{"formula": "Hf2MnBe3S24", "sg": "Amm2", "xc": "ML-r²SCAN", "log moment slope with log volume": 0.20}
{"formula": "tetragonal Ti2CrIr2CuMg2", "sg": "P-4m2, #115", "xc": "ML-r²SCAN", "log moment slope with log volume": 1.15}
{"formula": "Fe2RhRu2", "sg": "C2/m", "xc": "ML-r²SCAN", "log moment slope with log volume": 0.94}
{"formula": "Sr2GdO3", "sg": "P-3m1", "xc": "ML-r²SCAN", "log moment slope with log volume": 0.07}
{"formula": "PrNiGe3", "sg": "Cmmm", "xc": "ML-r²SCAN", "remark": "4f moments left out", "log moment slope with log volume": 1.84}
{"formula": "orthorhombic Mn-Ta-Pt compound Mn3Ta3Pt2", "sg": "Pmm2, #25", "xc": "ML-r²SCAN", "log moment slope with log volume": 1.22}
{"formula": "trigonal NiV2O6 (nickel vanadium oxide)", "sg": "P-31m, #162", "xc": "ML-r²SCAN+U", "log moment slope with log volume": 0.09}
{"formula": "Zr2Mn4AlTe12", "sg": "P-42m", "xc": "ML-r²SCAN+rVV10", "log moment slope with log volume": 0.36}
{"formula": "C4H6Ni2S6", "sg": "P21/c", "xc": "ML-r²SCAN+U+rVV10", "log moment slope with log volume": 0.22}
{"formula": "triclinic ZnZrV(PO4)3", "sg": "P-1, #2", "xc": "ML-r²SCAN+U", "log moment slope with log volume": 0.08}
{"formula": "Ba4Cr5Ga3RuO21", "sg": "P21/c", "xc": "ML-r²SCAN+U", "log moment slope with log volume": 0.31}
{"formula": "orthorhombic Zr-Cu-Zn compound Zr6CuZn5", "sg": "Immm, #71", "xc": "ML-r²SCAN", "log moment slope with log volume": 2.99}